Compound & Space group & Case & Method & Remark & Result \\
\hline
W$_3$Ni$_3$C & Fd-3m, No. 227 & - & ML-DFT-r2SCAN & without LO-TO splitting & ω$_{max}$(Γ) 670 cm^-1 \\
(10-10) K$_2$PdC$_2$ surface & P-3m1, No. 164 & - & an ML model of the study of adsorption in HSE06+D4 (starting from r2SCAN+rVV10's structures) & - & energy of adsorption of hydrogen from D4-corrected HSE06 0.66 eV \\
zirconia & C2/c, No. 15 & O$_\text{i}$, at the defect's most favorable μ limit & ML-r2SCAN with HSE06 band edges & further charges may be stable & defect formation enthalpy with the Fermi energy at midgap 1.75 eV \\
amorphous Zr–B–P (79 at.% Zr, 13 at.% B and 8 at.% P) & - & - & ML-DFT-r2SCAN & a learned potential made the glass & gravimetric density 6.26 g/cm^3 \\
NbTeSeBr$_2$ & P-1, No. 2 & H$_\text{i}$ & an ML model of the study of a defect (r2SCAN+rVV10, against HSE06's band edges) & further charges may be stable & energy of formation of the defect with the Fermi energy at the gap centre, in the growth limit that favours it 1.55 eV \\
interface of Al$_{0.5625}$Ga$_{0.4375}$As$_{0.875}$Sb$_{0.125}$ with In$_{0.5}$Al$_{0.1875}$Ga$_{0.3125}$P, strained to In$_{0.375}$Ga$_{0.625}$As (001) & - & - & ML-HSE06 + SOC & this method failed a lab check & valence band lineup (Al$_{0.5625}$Ga$_{0.4375}$As$_{0.875}$Sb$_{0.125}$ measured from In$_{0.5}$Al$_{0.1875}$Ga$_{0.3125}$P) 0.36 eV \\
1L-WSe$_2$ in contact with IrTe$_2$ & - & - & ML-r2SCAN+rVV10 & - & unrelaxed W$_{sep}$ 0.32 J m-2 \\
GdBiTe$_3$ & R3m, No. 160 & V$_\text{Te}$ (q = 0), Te-rich limit & ML-r2SCAN+rVV10 & - & E$_f$ 2.12 eV \\